Estimates for ideal, clean interfaces

{"compound": "Im-3m Ta(110) on R-3m KBiS2(11-20)", "method": "surrogate r²SCAN+rVV10", "remark": "this method failed a lab check: work of separation", "work of separation [J/m²]": 2.49}
{"compound": "Cmcm Hf3AlN(001) on P-421c Pd4S(100)", "method": "surrogate r²SCAN+rVV10", "work of separation [J/m²]": 4.69}
{"compound": "Fdd2 PdF4(100) on P-3m1 HfS2(0001)", "method": "surrogate r²SCAN+rVV10", "work of separation [J/m²]": 0.44}
{"compound": "tetragonal Y2BiO2(103)/cubic Cu(110) stack", "method": "surrogate r²SCAN+rVV10", "work of separation [J/m²]": 1.6}
{"compound": "cubic Pt(111)/hexagonal Ti3Se4(10-10) stack", "method": "surrogate r²SCAN+rVV10", "work of separation [J/m²]": 2.43}
{"compound": "cubic Pt(100)/monoclinic Nb2Se(100) stack", "method": "surrogate r²SCAN+rVV10", "work of separation [J/m²]": 3.63}
{"compound": "tetragonal RbAlF4(001)/cubic GaN(100) stack", "method": "surrogate r²SCAN+rVV10", "work of separation [J/m²]": 0.37}
{"compound": "cubic Si(100)/tetragonal Bi2OS2(001) stack", "method": "surrogate r²SCAN+rVV10", "work of separation [J/m²]": 1.24}
{"compound": "cubic Li(100)/cubic In2O3(110) stack", "method": "surrogate r²SCAN+rVV10", "remark": "this method failed a lab check: work of separation", "work of separation [J/m²]": 2.62}
{"compound": "Ce(001) on a MgF2(100) (rutile structure) substrate", "method": "surrogate r²SCAN+rVV10", "remark": "this method failed a lab check: a work of adhesion's change between two substrates", "work of separation [J/m²]": 0.59}
{"compound": "Pmmn TaNi3(010) on P4mm BaTiO3(210)", "method": "surrogate r²SCAN+rVV10", "remark": "this method failed a lab check: work of separation", "work of separation [J/m²]": 2.62}
{"compound": "tetragonal Ti4O5(101)/orthorhombic BaCu4S3(010) stack", "method": "surrogate r²SCAN+rVV10", "remark": "this method failed a lab check: work of separation", "work of separation [J/m²]": 1.72}
{"compound": "Sc(0001) on a Li2O(110) (antifluorite structure) substrate", "method": "surrogate r²SCAN+rVV10", "remark": "this method failed a lab check: a work of adhesion's change between two substrates", "work of separation [J/m²]": 1.62}
{"compound": "hexagonal RhTe(10-10)/cubic NaBr(110) stack", "method": "surrogate r²SCAN+rVV10", "remark": "this method failed a lab check: work of separation", "work of separation [J/m²]": 0.38}
{"compound": "cubic Al(111)/hexagonal TaSi2(0001) stack", "method": "surrogate r²SCAN+rVV10", "work of separation [J/m²]": 3.25}
{"compound": "Pbcn Mo2C(101) on Pm-3m CsAu(110)", "method": "surrogate r²SCAN+rVV10", "remark": "this method failed a lab check: work of separation", "work of separation [J/m²]": 1.47}